Values estimated by a neural network for materials that may not exist

- B2Ge2O7 on a GaN substrate: ML-r2SCAN with hybrid band edges (remark: a learned potential made the glass; this method failed a lab check) conduction band offset of the insulator with respect to the semiconductor 2.4 eV
- Ba2Bi2O2S3 (C2/m): ML-r²SCAN ε_elec from r2SCAN 7.0